Machine-learning estimates, not calculations

estimated r2SCAN+rVV10 gives cubic HfRu(100) on an A15 Nb3Te(100) substrate an ideal work of separation of 4.57 J/m2.

estimated r2SCAN+rVV10 gives the Ga(010)/wurtzite-structured GaN(10−10) interface (remark: this method failed its lab check) an ideal work of separation of 1.97 J/m2.

estimated r2SCAN+rVV10 gives cubic ZrN(100) on a cubic LuPd(110) substrate an ideal work of separation of 2.38 J/m2.

estimated r2SCAN+rVV10 predicts that I4/mmm Sm2O2Te(102) on Fd-3m Si(100) has an ideal work of separation of 1.4 J/m2.